Estimates, from a fitted model

Columns: ML-estimated bulk modulus [GPa]; ML-estimated atomic volume [Å³/atom]; ML-estimated Debye temperature [K]; ML-estimated Young's modulus [gigapascals]
Sr₂.₁Sc₀.₉P 32.5 34.2 217 38
Ce₀.₄Y₀.₆ 30.5 33.8 168 41
Gd₄AgCd (F4̄3m, #216) 47.2 28.5 168 55
SrDyCo4O7 117 12.90 369 120
Tb₂Hf₂Se₇ 68 24.3 227 80
LuAl4 83 18.79 357 110
Ru2I 66 20.6 193 72
KPt 32.9 29.1 156 36